Machine-learning estimates for real and hypothetical materials:

According to ML-r2SCAN and r2SCAN+rVV10, the magnesium mercury telluride Mg$_{2}$HgTe$_{3}$ (space group Cmc2$_{1}$, no. 36) has a high-frequency dielectric constant of 6.40.

According to ML-hybrid DFT (HSE06), YSc3Hf5Ge8Se24 (space group Cm) has a high-frequency dielectric constant of 10.3.

According to ML-DFT (r2SCAN), the strontium hafnium oxide Sr$_{4}$Hf$_{3}$O$_{10}$ (space group Pbca, no. 61) has a r2SCAN electronic dielectric constant of 3.95.

According to ML-hybrid DFT (HSE06), MgSbF7 (space group Imma) has a high-frequency dielectric constant of 1.86.

At the ML-hybrid DFT (HSE06) level, the barium manganese iron sulfide BaMnFeS$_{3}$ (space group Immm, no. 71) shows a high-frequency dielectric constant of 6.14.

At the ML-hybrid DFT (HSE06) level, ThSi$_{3}$O$_{8}$ (space group C2/m, no. 12) shows a high-frequency dielectric constant of 3.04.

At the ML-DFT (r2SCAN) level, the cesium tin bismuth sulfide Cs$_{2}$SnBi$_{6}$S$_{13}$ (space group C222, no. 21) shows a r2SCAN electronic dielectric constant of 7.55.

According to ML-DFT (r2SCAN), ZnGa$_{2}$O$_{4}$ (zinc gallium oxide) (space group I$\bar{4}$, no. 82) has a r2SCAN electronic dielectric constant of 3.45.

At the ML-DFT (r2SCAN) level, K$_{2}$Se$_{3}$ (dipotassium triselenide) (space group Cmc2$_{1}$, no. 36) shows a r2SCAN electronic dielectric constant of 5.62.

At the ML-DFT (r2SCAN) level, Be$_{3}$(TaO$_{4}$)$_{2}$·2H$_{2}$O (space group C2/c, no. 15) shows a high-frequency dielectric constant of 3.14.

At the ML-hybrid DFT (HSE06) level, ordered Sr$_{0.5}$Ca$_{0.5}$Al$_{2}$O$_{4}$ (space group P2$_{1}$, no. 4) shows a high-frequency dielectric constant of 2.70.

At the ML-r2SCAN+U and HSE06 level, Cs$_{2}$NaMn$_{3}$CrF$_{18}$ (space group Fm$\bar{3}$m, no. 225) shows a high-frequency dielectric constant of 2.21.

At the ML-r2SCAN and r2SCAN+rVV10 level, SrGa4Te7 (space group Pmn21) shows a high-frequency dielectric constant of 8.1.

At the ML-hybrid DFT (HSE06) level, BaLuAl3O7 (space group P2_1) shows a high-frequency dielectric constant of 2.95.

According to ML-DFT (r2SCAN), Y$_{2}$Mn$_{2}$SiO$_{7}$ (space group I4cm, no. 108) has a high-frequency dielectric constant of 3.94.

At the ML-hybrid DFT (HSE06) level, Ba2BiFeS5 (space group Pnma) shows a high-frequency dielectric constant of 6.04.

At the ML-hybrid DFT (HSE06) level, Sr$_{2}$V$_{9}$CrCoO$_{18}$ (space group Pmm2, no. 25) shows a high-frequency dielectric constant of 6.13.

At the ML-DFT (r2SCAN) level, Ba5Ga6O14 (space group Imm2) shows a r2SCAN electronic dielectric constant of 3.41.

At the ML-r2SCAN and r2SCAN+rVV10 level, YSc$_{3}$Ta$_{3}$Bi$_{15}$S$_{3}$O$_{33}$ (space group P2/c, no. 13) shows a high-frequency dielectric constant of 6.15.

According to ML-DFT (r2SCAN), RbAc$_{3}$GeTe$_{3}$ (space group I4$_{1}$32, no. 214) has a r2SCAN electronic dielectric constant of 9.5.

According to ML-hybrid DFT (HSE06), C$_{7}$H$_{5}$Cl$_{6}$OSb (space group P2$_{1}$/m, no. 11) has a high-frequency dielectric constant of 2.95.

At the ML-hybrid DFT (HSE06) level, La$_{2}$BeNb$_{2}$SnO$_{10}$ (space group P$\bar{1}$, no. 2) shows a high-frequency dielectric constant of 4.56.

According to ML-r2SCAN0, B1 potassium fluoride has a high-frequency dielectric constant of 1.89.

At the ML-DFT (r2SCAN) level, Ba$_{3}$Sc$_{3}$TaSi$_{2}$O$_{14}$ (space group P6$_{3}$, no. 173) shows a high-frequency dielectric constant of 3.62.